Estimated by a model fitted to DFT

Within ML-predicted r2SCAN+rVV10, the Os (0001)/Pd7Se2 (001) interface is found to have a work of separation of 3.31 J/m^2.
Within ML-predicted r2SCAN+rVV10, Fm-3m ThN(100) on Pa-3 MgSe2(110) (remark: this method failed a lab check: work of separation) is found to have a work of separation of 2.44 J/m^2.
Within ML-predicted r2SCAN+rVV10, P42/nmc HfO2(001) on P-3m1 Pr2O2Se(0001) is found to have a work of separation of 1.52 J/m^2.
Within ML-predicted r2SCAN+rVV10, the MnIr (110)/Pt3Ge2 (100) interface is found to have a work of separation of 3.95 J/m^2.
Within ML-predicted r2SCAN+rVV10, the FePt (001)/Nb3Sn (100) interface is found to have a work of separation of 4.39 J/m^2.
Within ML-predicted r2SCAN+rVV10, the Au (100)/WN (10-10) interface is found to have a work of separation of 1.3 J/m^2.
the Hf2S (0001)/Ir3Ge7 (110) interface was studied in ML-predicted r2SCAN+rVV10, where its work of separation equals 3.7 J/m^2.
the MnAs (10-10)/PtCoO2 (01-12) interface was studied in ML-predicted r2SCAN+rVV10, where its work of separation equals 1.53 J/m^2.